Output of a DFT surrogate for real and hypothetical materials

ML-r2SCAN+rVV10 run on CuZn(110) bonded to Ta₂O₅(100) (remark: this method failed a lab check) finished: ideal work of separation (W_sep) = 0.70 J m⁻²
ML-r2SCAN+rVV10 run on V(110) bonded to Si₂N₂O(010) (remark: this method failed a lab check) finished: ideal work of separation (W_sep) = 3.42 J m⁻²